Estimates, from a fitted model

Columns: ML-estimated heat conductivity [W/(cm K)]; ML-estimated CTE [ppm/°C]; ML-estimated energy of formation [eV/atom]
Tm2LaNbGeO9: 0.0122, 7.2, -3.30
NaLa₀.₈Bi₀.₂Te₂: 0.0074, 21, -1.33
LiNbSeO6: 0.0278, 14, -1.88
Ce0.2Gd0.8: 0.063, 12, -0.08
CoO₄SrTl: 0.0212, 11, -1.72
Ca₃O₇Ti₂: 0.0246, 13, -3.42
Pb₀.₆Sn₀.₄Se: 0.0128, 20, -0.47
ScSiZn: 0.175, 13, -0.66